Estimated by a model fitted to DFT

Formula, Theory, Remark, Work of separation [J/m²]
Ti2N(110) on MgTi2O5(001), surrogate r²SCAN+rVV10, this method failed a lab check: work of separation, 2.7
Fm-3m LaSe(100) on F-43m InP(110), surrogate r²SCAN+rVV10, this method failed a lab check: work of separation, 1.2
Mo3Te4(10-11) on BaHBr(001), surrogate r²SCAN+rVV10, this method failed a lab check: work of separation, 0.3
CoAl(110) coating on rock salt-structured LiCl(110), surrogate r²SCAN+rVV10, this method failed a lab check: a work of adhesion's change between two substrates, 0.4
Cmcm SrSn(001) on Pnma Cr3C2(001), surrogate r²SCAN+rVV10, -, 1.9
Zr5Al3C(10-10) on RbNdSe2(10-11), surrogate r²SCAN+rVV10, this method failed a lab check: work of separation, 1.1
TaSb2(001) on CsBr(110), surrogate r²SCAN+rVV10, this method failed a lab check: work of separation, 0.3
ZnTe(100) on tetragonal PbTiO3(210), surrogate r²SCAN+rVV10, -, 0.9